Task: estimate the ML-r2SCAN+rVV10 result for the IrO$_2$(110)/α-In$_2$Se$_3$ monolayer (octahedral In down) junction.
Answer: unrelaxed work of separation 0.96 J/m²

Q: What does ML-r2SCAN+rVV10 give for the Ru(0001)/SnS$_2$ monolayer junction?
A: The unrelaxed work of separation is 6.29 J/m².

Task: estimate the ML-r2SCAN+rVV10 result for the Pd(100)/InSe monolayer junction.
Answer: unrelaxed work of separation 1.38 J/m²

Q: What does ML-r2SCAN+rVV10 give for the Ag(110)/antimonene monolayer junction?
A: The unrelaxed work of separation is 0.91 J/m².